Approximate values: calculated results with some random noise added.

According to approximate HSE06 + spin-orbit coupling, the VBO (Al0.375Ga0.625As − In0.75Al0.25P) for the AlGaAs (37.5% Al)/InAlP (75% In) heterojunction, pseudomorphic on GaAs(001) equals 0.30 eV.
The approximate r2SCAN+rVV10 with HSE06 band edges value of the CBO (LaOCl − ZrSe3) for lanthanum oxychloride/zirconium triselenide bilayer is about 2.05 eV.
Checked the approximate HSE06 (1−/1+) level relative to the valence band maximum for the complex formed by As substituting for Si and a C antisite on the Si site in 4H-silicon carbide (No. 186) (remark: at or just beyond a band edge in HSE06) and got 3.19 eV.
Using approximate r2SCAN, we find that the 3D migration energy barrier Em for Al_i diffusion in fluorite-type calcium fluoride (No. 225, +1 charge state) is 1.1 eV.
